bcc K (110) with a tetragonal Nb5Si3 (110) overlayer
functional: ML-r2SCAN+rVV10
remark: this method failed a lab check
separation work: 1.03 J m⁻²

Pmmn CrSBr(001) on I4/mmm Mn2Au(001)
functional: ML-r2SCAN+rVV10
remark: this method failed a lab check
separation work: 0.89 J m⁻²

Pnma Sb2S3(100) on 6H SiC(10-10)
functional: ML-r2SCAN+rVV10
remark: this method failed a lab check
separation work: 1.84 J m⁻²

hexagonal AlN (10-10) with a hexagonal SrCuAs (0001) overlayer
functional: ML-r2SCAN+rVV10
remark: this method failed a lab check
separation work: 0.99 J m⁻²

hexagonal AlN (11-20) with a tetragonal TaMoN (001) overlayer, fit 2
functional: ML-r2SCAN+rVV10
remark: this method failed a lab check
separation work: 2.26 J m⁻²

P63mc CdS(0001)A on F-43m CuBr(110)
functional: ML-r2SCAN+rVV10
remark: this method failed a lab check
separation work: 0.60 J m⁻²

P63/mmc Zr3Al3C5(0001) on Pnnm InS(010), fit 2
functional: ML-r2SCAN+rVV10
remark: this method failed a lab check
separation work: 2.17 J m⁻²

orthorhombic Ag3PS4 (010) with a trigonal SrMg2N2 (0001) overlayer
functional: ML-r2SCAN+rVV10
remark: this method failed a lab check
separation work: 0.85 J m⁻²

Pm-3m CsCl(110) on P63/mmc InGaO3(0001)
functional: ML-r2SCAN+rVV10
remark: this method failed a lab check
separation work: 0.43 J m⁻²

α-Mg3Sb2 (10-11) with a hexagonal WSe2 (0001) overlayer
functional: ML-r2SCAN+rVV10
remark: this method failed a lab check
separation work: 0.33 J m⁻²

rhombohedral ZnSnF6 (01-12) with an α-CdP2 (100) overlayer
functional: ML-r2SCAN+rVV10
remark: this method failed a lab check
separation work: 0.42 J m⁻²

half-Heusler NbFeSb (100) with a cubic RuGe (110) overlayer
functional: ML-r2SCAN+rVV10
remark: this method failed a lab check
separation work: 3.39 J m⁻²

fluorite-type HgF2 (100) with a cubic LaMg2 (100) overlayer
functional: ML-r2SCAN+rVV10
remark: this method failed a lab check
separation work: 5.41 J m⁻²

orthorhombic LaAsTe (001) with a tetragonal Sr2Nb5O9 (001) overlayer
functional: ML-r2SCAN+rVV10
remark: this method failed a lab check
separation work: 1.17 J m⁻²

rhombohedral CaCO3 (0001) with a rhombohedral Bi2Se3 (0001) overlayer
functional: ML-r2SCAN+rVV10
remark: this method failed a lab check
separation work: 0.25 J m⁻²

R-3m Bi2Te3(0001) on F-43m GaP(100)
functional: ML-r2SCAN+rVV10
remark: this method failed a lab check
separation work: 0.41 J m⁻²

zinc-blende BeTe (110) with a cubic ZnS (110) overlayer
functional: ML-r2SCAN+rVV10
remark: this method failed a lab check
separation work: 1.01 J m⁻²

monoclinic SrNb2O6 (010) with a tetragonal Hf2Ge (101) overlayer
functional: ML-r2SCAN+rVV10
remark: this method failed a lab check
separation work: 2.05 J m⁻²

C2/c NdNbO4(22-1) on F-43m CdTe(110)
functional: ML-r2SCAN+rVV10
remark: this method failed a lab check
separation work: 0.53 J m⁻²

spinel ZnCr2O4 (100) with a tetragonal SmSF (001) overlayer
functional: ML-r2SCAN+rVV10
remark: this method failed a lab check
separation work: 2.12 J m⁻²

cubic Rb2PtCl6 (111) with a cubic Mg2Sn (111) overlayer, fit 2
functional: ML-r2SCAN+rVV10
remark: this method failed a lab check
separation work: 0.80 J m⁻²

I4/mmm NbGa3(001) on C2/c GdNbO4(110)
functional: ML-r2SCAN+rVV10
remark: this method failed a lab check
separation work: 1.07 J m⁻²

rhombohedral RbSmO2 (10-14) with a bcc Nb (110) overlayer
functional: ML-r2SCAN+rVV10
remark: this method failed a lab check
separation work: 1.15 J m⁻²

anti-bixbyite Mg3P2 (110) with a tetragonal CuAu (101) overlayer
functional: ML-r2SCAN+rVV10
remark: this method failed a lab check
separation work: 1.48 J m⁻²